Machine-learning estimates, not calculations

| compound | theory | remark | work of separation W$_{sep}$ [J/m2] |
|---|---|---|---|
| Im-3m Fe(110) on C2/m In2Ge2O7(010) | ML-predicted r2SCAN+rVV10 | this method failed a lab check: work of separation | 1.68 |
| YIr$_{2}$(110) (Fd-3m)/LaGaO$_{3}$(100) (Pnma) interface | ML-predicted r2SCAN+rVV10 | this method failed a lab check: work of separation | 2.71 |
| LuRh$_{2}$(100) (Fd-3m)/HfZrO$_{4}$(001) (P-1) [baddeleyite (001)] interface | ML-predicted r2SCAN+rVV10 | this method failed a lab check: work of separation | 2.32 |
| ErMg(100) (Pm-3m)/K$_{3}$OI(100) (Pm-3m) interface | ML-predicted r2SCAN+rVV10 | this method failed a lab check: work of separation | 1.53 |